{"compound": "VO(OH)", "space_group": "Pmn21, no. 31", "system": "(120) slab", "method": "ML-r2SCAN+rVV10", "VBM depth below vacuum [eV]": 4.21}